A fitted model's guesses for known or invented materials (not calculations):

formula; space group; theory; result
ordered Li₃Zr₀.₅Ti₀.₅As₄; P2₁/c, no. 14; ML-r2SCAN; plasma frequency 2.95 eV
Sn(100)–LaScO₃(001) interface; -; ML-r²SCAN+rVV10 with HSE06 band edges; electron barrier 2.28 eV